Estimates, from a fitted model

Columns: ML-estimated photoemission threshold [eV]; ML-estimated band gap [electronvolts]; ML-estimated volume per atom [Å³]; ML-estimated dielectric constant ε_∞; ML-estimated shear modulus μ [gigapascals]
Ba2.75Sr0.25AlAs3 is 3.31 1.05 31.8 8.3 21.9
Tl2WI6 is 5.44 1.25 37.1 6.7 7.4
PH6S3NO is 6.71 3.88 12.99 3.14 7.1
AsBrSr2 is 4.30 2.13 32.7 5.1 20.7
CH6NGeI3 is 5.48 1.59 19.19 4.02 5.6
Zn0.19Sn1.81N2 is 5.28 1.49 15.18 7.8 65
CsSrCl3 is 7.69 7.78 34.7 2.53 10.7
Sm2OCl4 is 8.11 5.27 22.4 3.72 23.4